All results below come from a machine-learned surrogate that estimates what the named method would give; none is a calculation or measurement. Some random noise has been added.

For a system consisting of the Rh(111)/MoN(10-11) junction incorporating a sheet density of 1.0e15 oxygen atoms per cm² (remark: not checked against measurements), the ML-DFT-r2SCAN film-substrate work of separation (including relaxation, with the impurity remaining on the surface where it is more stable) is 0.6 J/m².
For the relaxed work of separation (cost per unit area of detaching the film, with the impurity on the more favourable face) of In(101) deposited over boron impurities at 2.6e14 cm⁻² on TiN(110) (remark: this method has passed no lab check, and failed one on pairs that react), ML-r2SCAN+rVV10 yields 1.7 J/m².
With the ML-r2SCAN+rVV10 functional, the relaxed separation energy per unit area for a film of Pt(111) on rutile-structured GeO<sub>2</sub>(101) with 11.9 zirconium atoms per square nanometre at the interface (remark: this method failed a lab check: a work of adhesion's change between two substrates) works out to about 5.8 J/m².
The value we adopt for the ML-r2SCAN+rVV10 relaxed film-substrate work of separation of Al(111) deposited over chlorine at a coverage of 0.92 ML on TaB(111) (remark: this method has passed no lab check, and failed one on pairs that react) is about 1.3 J/m².
